Estimates, from a fitted model

# ML-estimated characteristic Debye temperature [K]; ML-estimated melting temperature T_m [kelvin]; ML-estimated compression modulus [GPa]
SrGe6 | 281, 830, 59
Ba0.93K0.07S2As2 | 208, 1100, 24
CeGa2Mo2C | 328, 1700, 140
Ge4Ni3O12Sr | 533, 1700, 160
Ag0.9Zn0.1 | 218, 1100, 100
AlMoO | 544, 1900, 200
Rh3Ge6.89Ga0.11 | 371, 1300, 150
V2Ni | 437, 1600, 200
LaDyCuO4 | 401, 2000, 140
Pt(SbS2)2 | 194, 940, 31
Ni2Mn3 | 399, 1400, 100
Zr5Ge2.7Ru0.3 | 345, 2300, 120
AlRuPt2 | 329, 1800, 260
Ba0.1K0.9SbO3 | 397, 1600, 80
Gd6S49Br8 | 189, 660, 19
CoW0.6Te0.4H2SeO7 | 331, 860, 49
K0.98Na0.02B6 | 849, 2100, 130
Mo5Si0.5P2.5 | 445, 2000, 250
Li0.7Nb0.3 | 325, 850, 42
Mn5Ge4 | 411, 1200, 100
SrMnAs3 | 245, 1200, 52
Ba5O3S12 | 233, 980, 33
LuNi0.646Pd0.034Si3.13 | 464, 1500, 120
HoLuSb12Os6 | 269, 1700, 130
ErInNi2 | 280, 1500, 110
NbTiBa | 163, 1300, 31
PrPtBi | 204, 1700, 100
AlFeCoRu | 416, 1600, 200
GdLaRh0.08Ni6.92 | 305, 1500, 120
La0.1Sm0.9 | 159, 1300, 36
HfRh2In | 304, 2100, 190
WO1.2F1.8 | 288, 1100, 72